Estimates, from a fitted model

# ML-estimated bandgap [electron-volts]; ML-estimated characteristic Debye temperature [kelvin]; ML-estimated fusion temperature [K]; ML-estimated polycrystalline shear modulus [GPa]
SrLi2GeSe4 = 2.54, 237, 1217, 18.5
CoMgO3 = 1.29, 586, 1363, 82
AlTe0.39Se0.61 = 2.17, 219, 1231, 16.5
Sb2AgSi3 = 0.64, 275, 862, 28.7
Ba2AlSe4 = 2.55, 192, 1475, 17.1
SnAg2CdS4 = 1.82, 204, 1163, 15.1
ZnGa4Sb4Te = 0.91, 259, 1029, 31.1
Sr3Se2.99La0.01ClO8 = 4.47, 294, 1226, 25.4
B50N0.5H1.5 = 1.55, 1239, 2074, 151
Rb4Ge0.9Sn0.1P4S12 = 2.65, 182, 810, 7.8
ZrO(CrO4) = 2.31, 371, 1454, 28.5
Sr3CaGe2S8 = 3.02, 273, 1423, 20.9
Pb2ZnO3 (Pnma) = 2.55, 200, 1095, 21.3
Ga0.95Al0.05N = 3.43, 634, 2200, 115
Nd0.2Sm0.8PO4 = 7.42, 478, 1738, 59
KCe5Ga2Br10 = 1.60, 158, 1059, 11.7
Cs0.9Rb0.1Dy2Ag3Te5 (Cmcm) = 1.27, 159, 1267, 16.8
CsDyCdTe3 (Cmcm) = 1.80, 137, 1351, 12.0
Eu2NiSO6 = 2.35, 372, 1415, 51
Li3AlBr6 (P2_1/c) = 5.97, 183, 595, 8.6
K1.6Cs0.4HHf3N3O3 = 3.27, 334, 1692, 54
Rb3Ta2PS11 = 2.25, 183, 988, 10.3
Ba4Se7 = 1.84, 170, 1283, 13.5
AgTbTiS4 = 0.98, 262, 1435, 26.5
Zn2.79Cd0.21P2 = 1.30, 325, 1334, 35.1
LiZnAsO4 = 4.89, 385, 1278, 28.3
CsNaSe0.95S0.05 = 2.80, 170, 1028, 10.0
TeZn2S (P6_3mc) = 2.53, 263, 1545, 27.9
Li9CaZn2N5 = 2.56, 611, 1227, 56
NaFeSb = 0.40, 239, 1116, 22.9
CsCu2O3 = 1.37, 237, 1256, 19.8
Ni0.9Co0.1PbO3 = 1.50, 349, 1352, 56